Estimates for ideal, clean interfaces

Task: estimate the ML-r2SCAN+rVV10 result for the hexagonal magnesium (10-10)/cubic zinc sulfide (100) interface (remark: this method failed a lab check: work of separation).
Answer: work of separation 1.14 J/m²

Task: estimate the ML-r2SCAN+rVV10 result for P63/mmc Tb(0001) on I4/mmm TaNi2(001).
Answer: work of separation 3.91 J/m²

Q: What does ML-r2SCAN+rVV10 give for the tetragonal zirconium dihydride (101)/cubic ruthenium aluminide (100) interface?
A: The work of separation is 4.65 J/m².

Q: What does ML-r2SCAN+rVV10 give for I4/mcm Ta2Si(211) on P63mc BeO(11-20) (remark: this method failed a lab check: work of separation)?
A: The work of separation is 0.82 J/m².